## K2LaP2S7 (P2_1/c, monoclinic)
ML-r²SCAN+rVV10 results
effective mass of a hole (m*h): 2.4 mₑ

## SnNb7V7SiO32 (P1)
ML-r²SCAN+U results
effective mass of a hole (m*h): 17 mₑ

## Cs2KRbSi2Te6 (Cmce, orthorhombic)
ML-HSE06 with spin-orbit coupling where it matters, averaged at 300 K, over all directions results
average hole effective mass (HSE06): 1.3 mₑ

## BaHfN2 (R-3m)
ML-r²SCAN results
effective mass of a hole (m*h): 0.6 mₑ

## C9H6AuClO3PSe3 (P-1, triclinic)
ML-r²SCAN+rVV10 results
effective mass of a hole (m*h): 4 mₑ

## CaMg2N2 (P-3m1)
ML-r²SCAN results
effective mass of a hole (m*h): 1.1 mₑ

## AgB26N27 (Cm)
ML-r²SCAN+rVV10 results
effective mass of a hole (m*h): 2.0 mₑ

## TiNb2Ag2O8 (Fm-3m, cubic)
ML-r²SCAN results
effective mass of a hole (m*h): 4 mₑ

## Cs3InAs2 (Ibam, orthorhombic)
ML-r²SCAN+rVV10 results
effective mass of a hole (m*h): 1.3 mₑ

## KNaTcBr6 (P-31c, trigonal)
ML-r²SCAN+rVV10 results
effective mass of a hole (m*h): 9 mₑ

## K2NiSnGe2Se8 (Pmma, orthorhombic)
ML-r²SCAN, averaged at 300 K, over all directions results
average hole effective mass: 2.1 mₑ

## CaMg2F6 (P-31m, trigonal)
ML-r²SCAN+U results
effective mass of a hole (m*h): 10 mₑ

## Mn2V3F10 (P2_1, monoclinic)
ML-r²SCAN+U results
effective mass of a hole (m*h): 27 mₑ

## PF5 (Pnma)
ML-r²SCAN+rVV10 results
effective mass of a hole (m*h): 15 mₑ

## BaSr2Y2Cu2GeO10 (Cm)
ML-r²SCAN results
effective mass of a hole (m*h): 1.3 mₑ

## PdMn2O6 (C2/m)
ML-r²SCAN results
effective mass of a hole (m*h): 4 mₑ

## KRh(SO4)2 (P-3, trigonal)
ML-r²SCAN results
effective mass of a hole (m*h): 7 mₑ

## K3AsBr6 (P2_1/c, monoclinic)
ML-r²SCAN+rVV10 results
effective mass of a hole (m*h): 7 mₑ

## Ag2NiCS4 (I-4, tetragonal)
ML-r²SCAN results
effective mass of a hole (m*h): 1.3 mₑ

## Cs3LaBi2Se6 (C2/m)
ML-r²SCAN+rVV10 results
effective mass of a hole (m*h): 1.5 mₑ

## K3Li10HfIn3Si3Se19 (C2/c)
ML-r²SCAN+rVV10 results
effective mass of a hole (m*h): 2.2 mₑ

## C18H36B20Al2 (P-1)
ML-r²SCAN+rVV10 results
effective mass of a hole (m*h): 11 mₑ

## Tm6NpO12 (R-3)
ML-r²SCAN results
effective mass of a hole (m*h): 18 mₑ

## Cs2GaCuP3Se9S (P-1, triclinic)
ML-r²SCAN+rVV10 results
effective mass of a hole (m*h): 5 mₑ